Properties predicted by machine learning for materials that may not exist:

a-HfO2 with a Pd3Sr overlayer, with 2 interfacial O atoms per nm²
functional: ML-r²SCAN
remark: a learned potential made the glass; this method failed a lab check
WF_eff: 4.5 eV

Rb2Se2 (space group P-62m), P substitutional on Se
functional: ML-r2SCAN+rVV10 with HSE06 band edges
remark: further charges may be stable
(0/-1) defect level above the top of the valence band: 1.6 eV

Ga0.6875In0.3125N/Zn0.875Mg0.125O heterojunction, coherently strained to (10−10)-oriented Cd0.1875Zn0.8125O
functional: ML-HSE06+SOC
remark: this method failed a lab check
CBM of Mg0.125Zn0.875O relative to In0.3125Ga0.6875N: 0.5 eV

Mo (space group Im-3m), dilute Ru solute
functional: ML-r²SCAN
enthalpy of solution from the pure element: 0.6 eV

Cu2P2O7 (space group C2/m), temperature: 300
functional: ML-r²SCAN
isotope-pure κ_ph at T = 300 K, averaged over directions (BTE, r2SCAN): 3.0 W m⁻¹ K⁻¹

C3Cd2Zr5 (space group R-3m)
functional: ML-PBEsol
room-temperature resistivity: 32 μΩ-cm

CdCr3Se8Ti4 (space group P-1)
functional: ML-r2SCAN, quasi-harmonic to first order
mean linear thermal expansion coefficient at 300 K from r2SCAN: 16 10⁻⁶/K

Si4Ag8Se8SO3 (space group C2/c), (310) surface, from the bulk band edges
functional: ML-HSE06
valence band maximum below the vacuum level: 6.1 eV